# Approximate values from a learned model for possibly hypothetical materials

Calculations on the (131) surface of SmGa2AgGeSe3 (F222) (from the bulk band edges) with ML-DFT-HSE06 (remark: 4f levels left out) yield an ionization energy of 5.0 eV. With ML-DFT-r2SCAN, we obtain for VMn3As4 (P63/mmc) a bulk modulus of 79 GPa. Calculations on Mn2Fe7O12 (I41/amd) with ML-r²SCAN+U yield a hole mass of 5 m_e. Calculations on Fm-3m MgO(100) on P213 CoSi(100) with ML-r²SCAN+rVV10 (remark: this method failed a lab check) yield a work of separation of 1.2 J/m². Calculations on Pnma Cr3C2(001) on Cmcm Gd3NbO7(010) with ML-r²SCAN+rVV10 with HSE06 band edges (remark: this method failed a lab check; 4f levels left out) yield an electron barrier of 1.3 eV. With ML-DFT-HSE06, we obtain for Se on O's site in ZnInAlO4 (Cmcm) (remark: further charges may be stable) a transition level above valence band (0/-1) of 3.7 eV. Calculations on indium substituting for copper in Cu2Ta2LaN5 (#216) with ML-DFT-HSE06 (remark: further charges may be stable) yield a transition level above valence band (+1/0) of 1.2 eV. Calculations on WYO4 (#15) with ML-PBEsol+U yield a static permittivity of 20.